Output of a DFT surrogate for possibly hypothetical materials:

ML-r2SCAN+rVV10 with HSE06 band edges gives a Pnma BaCO₃(001)/F4̄3m GaAs(110) stack a valence offset (film less substrate) of -1.92 eV.
ML-r2SCAN+rVV10 gives P-3m1 Ag2BaS2(10-11) on R-3m Ca2AsI(0001) (remark: this method failed a lab check) a work of separation of 0.28 J/m².
ML-r2SCAN+D3 gives non-crystalline Se-Si-Ge (16 at.% Si and 14 at.% Ge, balance Se) (remark: a learned potential made the glass) an estimated gap without tail states of 1.92 eV.
ML-r2SCAN gives Zr6CuZn5 (Immm) a bulk modulus of 114 GPa.
ML-r2SCAN predicts that a (102) slab of TmBaBO₄ (Ama2, no. 40) (remark: 4f levels left out) has an ionization energy of 4.80 eV.
ML-r2SCAN with HSE06's shift gives amorphous C52Al48 oxynitride with 5% N (remark: a learned potential made the glass; this method failed a lab check) an estimated Tauc gap of 5.68 eV.
ML-r2SCAN with HSE06 band edges gives the interface between Pt₃Sn and CdTe(001) (remark: this method failed a lab check) an electron barrier of 0.42 eV.
ML-HSE06 + spin-orbit coupling predicts that the Al₀.₆₈₇₅In₀.₃₁₂₅P/Ga₀.₉₃₇₅Al₀.₀₆₂₅As heterojunction on GaAs(001) (remark: this method failed a lab check) has an electron barrier from the first layer into the second of 0.05 eV.
ML-r2SCAN+rVV10 predicts that ErK₃Cl₃Br₃ (C2, no. 5) has a shear modulus of 6.9 GPa.
ML-r2SCANh gives Ca₃Sb₂ (tricalcium diantimonide) (P3̄m1, no. 164) a formation energy of -1.21 eV/atom.
ML-r2SCAN predicts that HgReO₄ (mercurous perrhenate) (P2₁, no. 4) has an estimated band gap of 2.92 eV.
ML-r2SCAN, quasi-harmonic to first order gives PNTe (Pca2₁, no. 29) a mean linear thermal expansion at 300 K by r2SCAN of 14.0 10⁻⁶/K.